formula; symmetry; system; method; remark; result
amorphous germanium-tellurium-selenium (34 at.% Ge, 54 at.% Te and 12 at.% Se); -; -; ML-r2SCAN; a learned potential made the glass; static dielectric constant 23
Cu(001)/rock salt-type NaF(001); -; -; ML-r2SCAN+rVV10 with HSE06 band edges; -; electron barrier 4.0 eV
P63/mmc Hf(10-11)/P-4m2 InGaAs2(100) [zincblende (110)] interface; -; -; ML-r2SCAN+rVV10 with HSE06 band edges; this method failed a lab check; electron barrier -0.1 eV
LaGa0.25Sc0.75O3/KNbO3 heterostructure, coherently strained to (001)-oriented KTaO3; -; -; an ML model of a dielectric-dependent hybrid + spin-orbit coupling; this method failed a lab check; electron barrier from the first layer into the second -3.5 eV
amorphous germanium-tellurium-selenium (25 at.% Ge, 59 at.% Te and 16 at.% Se); -; -; ML-r2SCAN+rVV10; a learned potential made the glass; Young's modulus 19 GPa
amorphous Si75Sc18Y7 oxide; -; -; an ML model of a learned potential; -; density 2.6 g/cm³
rhombohedral YTaO4 (yttrium tantalate); #166; (0001) surface plane; ML-RPBE; -; adsorption energy of N by RPBE 3.0 eV
MgPd/3C-SiC(100) interface; -; -; ML-r2SCAN with HSE06 band edges; this method failed a lab check; electron barrier 0.6 eV
orthorhombic Cs2K2Mg4As3F13; #63; -; ML-r2SCAN+rVV10; without LO-TO splitting; highest zone-center phonon frequency 596 cm⁻¹
hexagonal K2Cd6Ag3Pt; #191; V_K^{0}, K-rich growth conditions; ML-r2SCAN; -; formation energy 1.3 eV
AlGaAs (Al fraction 0.4375)/HgCdS (Hg fraction 0.375) heterostructure, coherently strained to (001)-oriented In0.0625Ga0.9375As; -; -; ML-HSE06 + spin-orbit coupling; this method failed a lab check; hole barrier from the first layer into the second 0.8 eV
monoclinic Ca3MgV3; #12; -; ML-r2SCAN; -; formation energy 0.2 eV per atom
tetragonal BaLi2IrGa; #123; -; ML-r2SCAN; -; formation energy -0.3 eV per atom
orthorhombic LaF3 (lanthanum fluoride); #62; La_i; ML-r2SCAN with HSE06 band edges; further charges may be stable; transition level above valence band (+1/0) 7.8 eV
GaAsSb (Sb fraction 0.9375)/AlSb heterostructure, coherently strained to (001)-oriented In0.875Al0.125As; -; -; ML-HSE06 + spin-orbit coupling; this method failed a lab check; hole barrier from the first layer into the second 0.4 eV
hexagonal W15Se19; #176; V_W^{0}, W-rich growth conditions; ML-r2SCAN; -; formation energy 2.0 eV
Zn(0001)/rock salt-type SrO(110); -; -; ML-r2SCAN+rVV10 with HSE06 band edges; -; electron barrier 1.5 eV
rhombohedral Cs8AuIn8Ga3; #167; temperature: 300; ML-r2SCAN; -; mean lattice thermal conductivity with one isotope of each element at 300 K by the Boltzmann equation in r2SCAN 0.24 W/(m K)
hexagonal Y4Co17B3; #191; -; ML-r2SCAN; -; plasma frequency 2.7 eV
tetragonal Sr3Zn(SO3)4; #88; -; ML-r2SCAN; -; predicted band gap 4.8 eV
ML GaS on an Ag(111) electrode; -; -; ML-r2SCAN+rVV10 with HSE06 band edges; this method failed a lab check; electron barrier 0.5 eV
cubic CuTe (copper monotelluride); #225; -; ML-r2SCAN+rVV10, from the Fermi surface; -; mean plasma frequency 8.0 eV
amorphous Si72Al28 oxynitride with 41% N; -; -; ML-r2SCAN+rVV10; a learned potential made the glass; density 2.8 g/cm³
β-Al0.5Ga1.5O3/β-AlIn0.5Ga0.5O3 on β-AlIn0.25Ga0.75O3(001); -; -; an ML model of a dielectric-dependent hybrid + spin-orbit coupling; this method failed a lab check; hole barrier from the first layer into the second -0.1 eV